Estimates, from a fitted model

Columns: ML-estimated Debye temperature [kelvins]; ML-estimated fusion temperature [K]
Cu4DyTl | 274 1204
Cu3Ga6Cd6Se14S4 | 226 1221
FeSiTe3 (R-3) | 192 982
SnGaCe | 274 1410
Co4F12La | 383 1168
Zr0.03Ta0.97 | 258 3112
LiMnN (P4/nmm) | 566 1384
NiZr3N4 (Immm) | 590 2366
Sm0.6La1.4Hf2O7 | 450 2536
Hg2Mn2H2S2O11 (Pbcm) | 271 871
Zr0.25Hf0.75Ta1.4Se0.5 | 268 2434
YbPWAu | 218 1668
Na0.8Al0.98Fe0.014Si1.2 | 388 938
Co3Sc | 358 1502
Cs0.75Rb0.25 | 43.3 314
ZnP2O4 | 345 808
Mg3Si9Ge36C | 368 982
PrSn5 (P6/mmm) | 195 887
Fe0.96Re0.04 | 445 1633
Ho4Si3S12 (P2_1/c) | 289 1491
IrS3 (Pm-3n) | 400 1468
Co0.8Sb0.2 | 315 1376
PtYSi3 (I4mm) | 375 1685
CoSiIr | 352 1646